# Values estimated by a neural network for possibly hypothetical materials (not simulated directly)

ML-r2SCAN meta-GGA predicts that Sr2Hf3Th2GaPd2 (P3m1) has an ε_2^inter(5 eV) of 6.46.
ML-r2SCAN meta-GGA gives Ca8Sb2Al (Imm2) an ε_2^inter(5 eV) of 4.42.
ML-r2SCAN meta-GGA predicts that Sc2Ru3Al (Cmmm) has an ε_2^inter(5 eV) of 12.1.
ML-r2SCAN meta-GGA predicts that LaRu3Sn2 (Pbam) has an ε_2^inter(5 eV) of 8.8.
ML-r2SCAN meta-GGA gives MgCuAuZn (I-4m2) an ε_2^inter(5 eV) of 3.84.
ML-r2SCAN meta-GGA gives DyAl4Zn5MoW2 (P1) an ε_2^inter(5 eV) of 11.7.
ML-r2SCAN meta-GGA predicts that TaZn12Sn3 (P4/mmm) has an ε_2^inter(5 eV) of 4.82.
ML-r2SCAN meta-GGA predicts that Y5Cd4Ga (P4/mmm) has an ε_2^inter(5 eV) of 5.06.
ML-r2SCAN meta-GGA gives Ta4Mn2ZnCr8Mo9 (Pmmm) an ε_2^inter(5 eV) of 14.8.
ML-r2SCAN meta-GGA predicts that La3Al3Ge2 (Cmcm) has an ε_2^inter(5 eV) of 8.9.
ML-r2SCAN meta-GGA gives Sc4AlRh3 (I4/mmm) an ε_2^inter(5 eV) of 12.0.
ML-r2SCAN meta-GGA gives La2Ti4CuP3 (P-4m2) an ε_2^inter(5 eV) of 9.0.
ML-r2SCAN meta-GGA predicts that Pd3Hg (Fm-3m) has an ε_2^inter(5 eV) of 5.01.
ML-r2SCAN meta-GGA gives La2AuZn7 (P-4m2) an ε_2^inter(5 eV) of 8.06.
ML-r2SCAN meta-GGA predicts that ZrW4Mo (C2/m) has an ε_2^inter(5 eV) of 20.2.
ML-r2SCAN meta-GGA predicts that Ca9Pr3In44 (Imm2) has an ε_2^inter(5 eV) of 3.49.